Estimates, from a fitted model

For each compound: ML-estimated band gap energy [eV]; ML-estimated high-frequency dielectric constant; ML-estimated highest zone-centre phonon frequency [cm⁻¹]
K2In3AgS6 2.28 4.78 350
CoOP0.008Nb0.012 2.88 5.2 408
Cs2NiO2 [Immm] 2.64 3.16 661
caesium aluminium hydride 6.00 2.57 1809
SnH7N3BrO [P21/c] 3.72 2.85 3165
Cr0.05Ga1.95S3 2.72 5.5 413
Mn0.29Be0.71SiN2 4.60 4.28 1035
GaBTe3 1.16 9.1 751
Rb1.5Na0.5O 2.73 3.04 285
NaYbP1.85As0.15S6 1.85 5.3 577
Cd0.3Zn0.7O 2.67 4.09 565
K6PS5Cl 3.35 3.07 546
InSb2S4I 1.78 9.3 322
Ni2Mo2.94P0.06O8 1.76 5.5 830
Cd0.04In0.96Te0.03As0.97 0.54 12.0 220
Ga1.59Sb0.41Te0.3 0.59 16.5 209